According to ML-r2SCAN+rVV10 with HSE06 band edges, cubic CoSi₂(110) deposited on orthorhombic Sc₂Te₃(001) (remark: this method failed a lab check) has a p-type Schottky barrier of 0.05 eV.

At the ML-r2SCAN+rVV10 with HSE06 band edges level, B2 TmTl(111) deposited on trirutile MgSb₂O₆(101) (remark: this method failed a lab check; 4f levels left out) shows a p-type Schottky barrier of 3.50 eV.

According to ML-r2SCAN+rVV10 with HSE06 band edges, Fd-3m TiW(100) [bcc (100)] on P42/mnm MgSb2O6(001) (remark: this method failed a lab check) has a p-type Schottky barrier of 3.10 eV.

At the ML-r2SCAN+rVV10 with HSE06 band edges level, cubic PdCu₃(110) deposited on rhombohedral RbYS₂(101̄4) (remark: this method failed a lab check) shows a p-type Schottky barrier of 2.38 eV.

According to ML-r2SCAN+rVV10 with HSE06 band edges, hexagonal Hf(0001) deposited on B1 NaH(100), coincidence cell 2 (remark: this method failed a lab check) has a p-type Schottky barrier of 3.89 eV.

According to ML-r2SCAN+rVV10 with HSE06 band edges, Fm-3m NiSi2(111) on Cmcm La3VO7(001) (remark: this method failed a lab check) has a p-type Schottky barrier of 2.84 eV.

At the ML-r2SCAN+rVV10 with HSE06 band edges level, rhombohedral B₁₃C₂(0001) deposited on anosovite-type Ta₃N₅(110) (remark: this method failed a lab check) shows a p-type Schottky barrier of 1.92 eV.

At the ML-r2SCAN+rVV10 with HSE06 band edges level, cubic Laves phase NdMg₂(111) deposited on hexagonal perovskite Ba₅Nb₄O₁₅(0001) (remark: this method failed a lab check; 4f levels left out) shows a p-type Schottky barrier of 3.70 eV.

At the ML-r2SCAN+rVV10 with HSE06 band edges level, Pu2C3-type Y₂C₃(100) deposited on cubic SrTiO₃(100) (remark: this method failed a lab check) shows a p-type Schottky barrier of 3.17 eV.

According to ML-r2SCAN+rVV10 with HSE06 band edges, Pm-3m YZn(100) on Fm-3m CaO(100) (remark: this method failed a lab check) has a p-type Schottky barrier of 3.96 eV.

At the ML-r2SCAN+rVV10 with HSE06 band edges level, cubic ScPt(110) deposited on cubic ZnS(110) (remark: this method failed a lab check) shows a p-type Schottky barrier of 2.28 eV.

According to ML-r2SCAN+rVV10 with HSE06 band edges, orthorhombic Ni₂Si(101) deposited on monoclinic Cu₂SiSe₃(010) (remark: this method failed a lab check) has a p-type Schottky barrier of 0.72 eV.